compound	symmetry	functional	remark	result
FeSi3Zn2	P1	ML-r2SCAN	-	isotopically pure average lattice thermal conductivity at 300 K (r2SCAN, BTE) 5.9 W m-1 K-1
a-SiZrOx (Si:Zr = 94:6)	-	ML-r2SCAN+rVV10	a learned potential made the glass	energy of formation from the elements -3.01 eV atom⁻¹
Au2GaV3Ca14Sr	P4/mmm, tetragonal	ML-r2SCAN	-	plasma energy 1.74 eV
amorphous titanium silicon oxynitride (Ti0.69Si0.31O0.839N0.774)	-	ML-r2SCAN+rVV10	a learned potential made the glass	mass density 3.72 g/cm^3